# Neural-network predictions for known or invented materials (not first-principles results)

With ML-r2SCAN, we obtain for PbMgI4 [P-3m1] a high-frequency dielectric constant ε_∞ (r2SCAN) of 4.7.